Machine-learning estimates, not calculations

We ran ML-r²SCAN+rVV10 on tetragonal Ir3Si (001) covered by hexagonal NbAu2 (10-11) and found that its work of separation (WoS) is 4.37 J/m². When Rh (111) on lithium metasilicate-type Li2SiO3 (100) is calculated with ML-r²SCAN+rVV10 (remark: this method failed a lab check: a work of adhesion's change between two substrates), the interfacial cleavage energy is 0.67 J/m². We ran ML-r²SCAN+rVV10 on orthorhombic GeSe (100) covered by γ′-Cu3Al (100) (remark: this method failed a lab check: work of separation) and found that its work of separation (WoS) is 0.96 J/m². We ran ML-r²SCAN+rVV10 on P-6m2 WN(10-12) on I4/mmm Tb2O2Te(103) (remark: this method failed a lab check: work of separation) and found that its work of separation (WoS) is 2.12 J/m². We ran ML-r²SCAN+rVV10 on cubic ScNiSb (110) covered by perovskite LaLuO3 (001) and found that its work of separation (WoS) is 2.08 J/m². We ran ML-r²SCAN+rVV10 on FeB-type ZrGe (110) covered by trigonal PtSe2 (0001) and found that its work of separation (WoS) is 0.9 J/m². When brownmillerite Ba2In2O5 (100) covered by β′-NbRu (101) is calculated with ML-r²SCAN+rVV10 (remark: this method failed a lab check: work of separation), the work of separation (WoS) is 3.09 J/m². When cubic InAs (100) covered by cubic ZrMo2 (100) is calculated with ML-r²SCAN+rVV10 (remark: this method failed a lab check: work of separation), the work of separation (WoS) is 3.13 J/m². When monoclinic SrBi2O4 (100) covered by rock-salt InTe (100) is calculated with ML-r²SCAN+rVV10 (remark: this method failed a lab check: work of separation), the work of separation (WoS) is 0.32 J/m². We ran ML-r²SCAN+rVV10 on cubic RbBr (100) covered by CsCl-type TbZn (110) (remark: this method failed a lab check: work of separation) and found that its work of separation (WoS) is 0.52 J/m². When Co(0001) on KMgF3(110) (cubic perovskite structure) is calculated with ML-r²SCAN+rVV10 (remark: this method failed a lab check: a work of adhesion's change between two substrates), the interfacial cleavage energy is 0.52 J/m². When hexagonal YCu5 (11-21) covered by tetragonal CuAl2 (110) is calculated with ML-r²SCAN+rVV10, the work of separation (WoS) is 2.85 J/m². We ran ML-r²SCAN+rVV10 on MoSi2-type OsAl2 (001) covered by fcc Co (100) (remark: this method failed a lab check: work of separation) and found that its work of separation (WoS) is 3.23 J/m². We ran ML-r²SCAN+rVV10 on Fm-3m YB12(110) on Fm-3m SnTe(110) (remark: this method failed a lab check: work of separation) and found that its work of separation (WoS) is 1.41 J/m². When CuZn (110) on rutile-type OsO2 (101) is calculated with ML-r²SCAN+rVV10 (remark: this method has passed no lab check, and failed one on pairs that react), the interfacial cleavage energy is 1.89 J/m². When Ag(001) on Nb2O5(110) (B-type pentoxide structure) is calculated with ML-r²SCAN+rVV10 (remark: this method failed a lab check: a work of adhesion's change between two substrates), the interfacial cleavage energy is 0.78 J/m². We ran ML-r²SCAN+rVV10 on Ga (010) on orthorhombic perovskite-type NaTaO3 (010) (remark: this method failed a lab check: a work of adhesion's change between two substrates) and found that its interfacial cleavage energy is 0.54 J/m². When Cmc21 Bi2SiO5(100) on R-3m KLaO2(10-14) is calculated with ML-r²SCAN+rVV10, the work of separation (WoS) is 1.22 J/m². When cubic LiZn (100) covered by cubic SrTl (100) is calculated with ML-r²SCAN+rVV10, the work of separation (WoS) is 1.53 J/m². We ran ML-r²SCAN+rVV10 on Mn5Si3-type Y5Si3 (10-10) covered by rock-salt ThSe (100) and found that its work of separation (WoS) is 1.64 J/m². We ran ML-r²SCAN+rVV10 on orthorhombic Mo2C (010) covered by hexagonal Cd (10-10) and found that its work of separation (WoS) is 2.42 J/m². We ran ML-r²SCAN+rVV10 on hexagonal WC (10-10) covered by monoclinic MoO2 (010) and found that its work of separation (WoS) is 1.45 J/m². We ran ML-r²SCAN+rVV10 on hexagonal Na3P (0001) covered by tetragonal Ta5Si3 (110) (remark: this method failed a lab check: work of separation) and found that its work of separation (WoS) is 1.76 J/m². When tetragonal BaTiO3 (100) covered by trigonal Pr2O2Se (0001) is calculated with ML-r²SCAN+rVV10, the work of separation (WoS) is 1.43 J/m². When Fm-3m YP(100) on Pm-3m TbZn(100) is calculated with ML-r²SCAN+rVV10, the work of separation (WoS) is 1.85 J/m². When cubic ZnGa2O4 (100) covered by tetragonal MnAl (001) is calculated with ML-r²SCAN+rVV10 (remark: this method failed a lab check: work of separation), the work of separation (WoS) is 3.26 J/m². We ran ML-r²SCAN+rVV10 on Cu3Au (111) on C40-type TaSi2 (10−11) (remark: this method has passed no lab check, and failed one on pairs that react) and found that its interfacial cleavage energy is 2.95 J/m². When hexagonal Zr5Al3C (10-10) covered by orthorhombic PtSi (101) is calculated with ML-r²SCAN+rVV10, the work of separation (WoS) is 3.46 J/m². We ran ML-r²SCAN+rVV10 on cubic LaSb (100) covered by hexagonal Pr (0001) and found that its work of separation (WoS) is 1.51 J/m². We ran ML-r²SCAN+rVV10 on TaN (10-10) [P-6m2] covered by cubic PrB6 (111) and found that its work of separation (WoS) is 1.5 J/m². When Sc (0001) on O-ended delafossite-type PtCoO2 (01−11) is calculated with ML-r²SCAN+rVV10 (remark: this method has passed no lab check, and failed one on pairs that react), the interfacial cleavage energy is 5.15 J/m². We ran ML-r²SCAN+rVV10 on I4/mcm Zr2Si(001) on P-3m1 Co2AlSi2(0001) and found that its work of separation (WoS) is 4.09 J/m².